Surrogate-model predictions

K3Bi (0001)/Al4CO4 (110) | surrogate r²SCAN+rVV10 | work of separation W_sep 0.73 J/m²